Estimated by a model fitted to DFT

Pm-3m SrTiO₃(100)/Fm-3m KI(100) / estimated r2SCAN+rVV10 / work of interfacial separation 0.4 J/m2
Pnma Co₂Si(101)/Fm-3m Pt(111) / estimated r2SCAN+rVV10 / work of interfacial separation 4.5 J/m2
Fm-3m Pd(100)/Fddd TiGe₂(010) / estimated r2SCAN+rVV10 / work of interfacial separation 3.7 J/m2
Fm-3m Ir₂P(110)/I-42m Cu₂HgGeS₄(103) / estimated r2SCAN+rVV10 (remark: this method failed a lab check: work of separation) / work of interfacial separation 1.6 J/m2
P2₁3 RhSi(111)/Im-3m W(111) / estimated r2SCAN+rVV10 / work of interfacial separation 4.8 J/m2